amorphous Hf57Zn43 oxide by ML-r2SCAN (remark: a learned potential made the glass) -> static dielectric constant ε_0 18